Estimated by a model fitted to DFT

Q: What does ML-predicted r2SCAN+rVV10 give for Ba$_{2}$NF(0001) deposited on TlInS$_{2}$(0001)?
A: The separation work is 0.39 J m-2.

Q: What does ML-predicted r2SCAN+rVV10 give for CuTe(001) deposited on Ti$_{5}$Al$_{2}$C$_{3}$(0001)?
A: The separation work is 2.41 J m-2.

Q: What does ML-predicted r2SCAN+rVV10 give for CaSb$_{2}$O$_{6}$(10$\bar{1}$2) deposited on BeSe(100)?
A: The separation work is 2.11 J m-2.

Q: What does ML-predicted r2SCAN+rVV10 give for Ti$_{5}$Si$_{3}$(0001) deposited on SrH$_{2}$(001) (remark: this method failed a lab check: work of separation)?
A: The separation work is 1.74 J m-2.

Q: What does ML-predicted r2SCAN+rVV10 give for CaF$_{2}$(110) deposited on KH(110)?
A: The separation work is 0.97 J m-2.

Task: estimate the ML-predicted r2SCAN+rVV10 result for a Ca(001)/IrO$_{2}$(110) (rutile structure) stack (remark: this method has passed no lab check, and failed one on pairs that react).
Answer: ideal work of separation (W$_{sep}$) 3.9 J m-2

Q: What does ML-predicted r2SCAN+rVV10 give for R-3m LiCoO2(0001) on Cmc21 Zn2PN3(100)?
A: The separation work is 1.31 J m-2.

Task: estimate the ML-predicted r2SCAN+rVV10 result for PdSb$_{2}$(110) deposited on Pd$_{2}$B(010).
Answer: separation work 2.27 J m-2

Task: estimate the ML-predicted r2SCAN+rVV10 result for NbIr(100) deposited on Na$_{2}$O(111) (remark: this method failed a lab check: work of separation).
Answer: separation work 1.4 J m-2

Q: What does ML-predicted r2SCAN+rVV10 give for ScSi(010) deposited on monoclinic Al$_{2}$O$_{3}$(100) (remark: this method failed a lab check: work of separation)?
A: The separation work is 0.7 J m-2.

Q: What does ML-predicted r2SCAN+rVV10 give for Rh$_{2}$P(111) deposited on Pt$_{2}$Si$_{3}$(0001)?
A: The separation work is 3.57 J m-2.

Task: estimate the ML-predicted r2SCAN+rVV10 result for P4/mmm TiAl(001) on R-3m BaGeF6(11-20) (remark: this method failed a lab check: work of separation).
Answer: separation work 0.96 J m-2